SrLa2Ga2O7(111) (Fdd2), from the bulk band edges by ML-DFT-HSE06 -> ionization energy 5.97 eV
CsTlAs(10-1) (C2/m), from the bulk band edges by ML-r2SCAN+rVV10 -> ionization energy 2.59 eV
CuAl2O4 (Imma), (110) surface, from the bulk band edges by ML-r2SCAN+U -> ionization energy 5.85 eV
Sr3Fe2Se6(001) (C2/m), from the bulk band edges by ML-r2SCAN+rVV10 -> ionization energy 4.95 eV
Ca3Sr2Cu2As4(0001) (P-3m1), from the bulk band edges by ML-DFT-r2SCAN -> ionization energy 1.72 eV
Ag2GeSeS2(100) (Cmc2_1), from the bulk band edges by ML-DFT-HSE06 -> ionization energy 6.02 eV
BaSr2HfSe7(20-3) (C2/m), from the bulk band edges by ML-r2SCAN+rVV10 -> ionization energy 4.89 eV
BaSrNF(11-20) (R3m), from the bulk band edges by ML-DFT-r2SCAN -> ionization energy 2.13 eV
Al6In5Ga4As15(111) (P-43m), from the bulk band edges by ML-DFT-HSE06 -> ionization energy 5.31 eV
SrMg3SiN4(001) (I4_1/a), from the bulk band edges by ML-DFT-r2SCAN -> ionization energy 3.42 eV
SrZn2Te3(010) (Cc), from the bulk band edges by ML-DFT-HSE06 -> ionization energy 5.20 eV
Ba8AgSb5(100) (I-4), from the bulk band edges by ML-DFT-HSE06 -> ionization energy 3.48 eV